To the reader: each result here is what a machine-learned model estimates the named functional would give, not a calculation or measurement. Some random noise has been added.

The estimated HSE06 result for the E_bind for neutral defects (positive = bound) of a defect pair of a Br substitutional on As and an Al monovacancy in B3 aluminum arsenide is about 3.43 eV.
If estimated HSE06 is used for substitutional Au on the Sn site next to substitutional P on the O site in tetragonal SnO, the resulting binding energy (positive if they attract) (between neutral defects) is 1.2 eV.
Property: binding energy Eb for neutral pair from neutral constituents (isolated defects minus complex); system: a Na–Pt defect pair (Na_Zr–Pt_Zr) in monoclinic HfZrO4 (HZO) (Pc, alloy with ordered site occupancy); estimated HSE06 value: 1.12 eV.
In this work, the pairing energy (isolated defects minus complex) for neutral pair from neutral constituents for yttrium replacing beryllium next to a zinc interstitial defect in wurtzite BeO (P63mc) at the estimated HSE06 level is about -0.7 eV.
Note on the Pd-Ni pair (Pd_Ti–Ni_Ti) in rutile O2Ti (P42/mnm, No. 136): binding energy (isolated defects minus complex) for neutral defects with estimated HSE06 is 0.5 eV.
For an O–Sr defect pair (Oᵢ–Sr_Sc) in cubic Sc₂O₃, the estimated HSE06 binding energy (positive if they attract) (between neutral defects) is about 0.8 eV.
For C on O's site next to Ni on In's site in bixbyite In2O3 (Ia-3), the binding energy (positive if they attract) (between neutral defects) at the estimated HSE06 level of theory is 1.8 eV.
The estimated HSE06 number for the binding energy (positive if they attract) (between neutral defects) of substitutional In on the Zr site paired with Co at an interstitial site in monoclinic HfZrO4 (Pc, ordered alloy phase) is 4.66 eV.
Using estimated HSE06, we find that the E_bind for neutral pair from neutral constituents (energy released on pairing) for the Ni–Pt complex (Niᵢ–Ptᵢ) in rutile GeO₂ (P4₂/mnm) is 1.0 eV.
At the estimated HSE06 level, the association energy (neutral defects, energy released on pairing) for the vacancy–nitrogen complex (V(As)–N(i)) in zinc-blende aluminum arsenide is about 5.06 eV.
At the estimated HSE06 level, the complex binding energy for neutral pair from neutral constituents (isolated defects minus complex) for the vacancy–Ni complex (Vac_Ga–Ni_Ga) in wurtzite GaN is 0.7 eV.
[estimated HSE06] The binding energy (positive if they attract) (between neutral defects) for a pair made of a F interstitial defect and Ga-site Li in beta-gallium sesquioxide is about 1.39 eV.
This section concerns a defect pair of a ruthenium interstitial defect and a hydrogen interstitial defect (Ru_i–H_i) in 4H-silicon carbide, whose binding energy (positive if they attract) (between neutral defects) in estimated HSE06 is 1.50 eV.
Entry for one Hf atom adsorbed on the sheet in the first coordination shell of an added Fe atom on top of the layer in ML WS₂: estimated HSE06 binding energy (cost of moving the two defects far apart, all species neutral) = 2.6 eV.
Entry for a complex of vanadium in an interstitial position and Ti in an interstitial position in bixbyite In2O3 (No. 206): estimated HSE06 binding energy (positive means attraction) for neutral pair from neutral constituents = about 0.3 eV.
With estimated HSE06, the E_b (neutral defects, isolated defects minus complex) for a lanthanum–nickel defect pair (La_Hf–Ni_i) in zircon-type HfSiO4 is 5.61 eV.
Property: pair binding energy for neutral defects (energy released on pairing); system: the Br(N)-Ptᵢ associate in beta-Si₃N₄; estimated HSE06 value: about 0.66 eV.
Entry for the vacancy–Zr complex (V_O–Zr_Ti) in anatase TiO2: estimated HSE06 binding energy (positive if they attract) (between neutral defects) = about 0.13 eV.
